Surrogate-model predictions

TiO₂(101) (anatase type) with a Cu(111) overlayer by ML-predicted r2SCAN+rVV10 (remark: this method failed a lab check: a work of adhesion's change between two substrates) → ideal work of separation (W_sep) 0.74 J m⁻²
orthorhombic Zr₃AlN(010)/cubic Ni(111) by ML-predicted r2SCAN+rVV10 → separation work 4.41 J m⁻²
Im-3m Fe(100) on R-3m RbTbSe2(10-14) by ML-predicted r2SCAN+rVV10 (remark: this method failed a lab check: work of separation) → separation work 1.08 J m⁻²
Fm-3m TiN(100) on I4/mcm Ni2B(110) by ML-predicted r2SCAN+rVV10 → separation work 2.65 J m⁻²
cubic YbPd(111)/cubic LaZn(111) by ML-predicted r2SCAN+rVV10 → separation work 2.99 J m⁻²
cubic ScPd₃(111)/cubic Co₂FeAl(100) by ML-predicted r2SCAN+rVV10 → separation work 3.45 J m⁻²
orthorhombic Pt₃Ge₂(100)/orthorhombic YF₃(101) by ML-predicted r2SCAN+rVV10 (remark: this method failed a lab check: work of separation) → separation work 0.47 J m⁻²
cubic Ti₃InN(100)/tetragonal Fe₂B(101) by ML-predicted r2SCAN+rVV10 → separation work 4.05 J m⁻²
tetragonal ZrH₂(101)/tetragonal TiAl₃(112) by ML-predicted r2SCAN+rVV10 → separation work 2.34 J m⁻²
Pm-3m NbRh3(100) on Pm-3m HfRu(100) by ML-predicted r2SCAN+rVV10 → separation work 5.47 J m⁻²
trigonal BaMg₂P₂(0001)/cubic SrO(100) by ML-predicted r2SCAN+rVV10 → separation work 1.13 J m⁻²
P42/mnm ZnF2(101) on C2/c Nb2O5(100) by ML-predicted r2SCAN+rVV10 → separation work 1.93 J m⁻²
Pm-3m Ni3Si(111) on P-3m1 CaMg2Bi2(0001) by ML-predicted r2SCAN+rVV10 (remark: this method failed a lab check: work of separation) → separation work 1.87 J m⁻²
rhombohedral Al₂O₃(0001)/cubic YN(100) by ML-predicted r2SCAN+rVV10 → separation work 1.9 J m⁻²
cubic Nb(110)/tetragonal V₃B₂(100) by ML-predicted r2SCAN+rVV10 → separation work 5.41 J m⁻²
monoclinic TaSb₂(001)/monoclinic ScTaO₄(110) by ML-predicted r2SCAN+rVV10 (remark: this method failed a lab check: work of separation) → separation work 1.76 J m⁻²